These calculated values have been blurred a little, so none is exact

approximate r²SCAN gives hafnium hopping between interstitial positions in La2O3 (lanthana) in P-3m1, No. 164 (hexagonal, q=+4) a migration barrier (within the (0 0 1) plane) of 2 eV.

approximate r²SCAN predicts that Ar migration by the interstitial mechanism in WS2 in P63/mmc (bulk 2H, charge 0) (remark: r2SCAN's barrier changed by -0.38 eV from the smaller supercell to the larger, so it may not be converged in the cell's size) has a migration barrier (within the (0 0 1) plane) of 1.83 eV.

approximate r²SCAN predicts that the silicon–vacancy pair moving on the silver sublattice in Ag (elemental silver) has a migration barrier (in all three dimensions) of 0.78 eV.

approximate r²SCAN predicts that titanium hopping between interstitial positions in HfO2 (hafnia) in P2_1/c, No. 14 (monoclinic, q=+2) (remark: If the spin changes on the way, to 2 unpaired electrons, the barrier in r2SCAN could be as low as 2.66 eV; If the spin changes on the way, to 2 unpaired electrons, the barrier in HSE06 could be as low as 2.61 eV) has a migration barrier (along [1 0 1]) of 2.52 eV.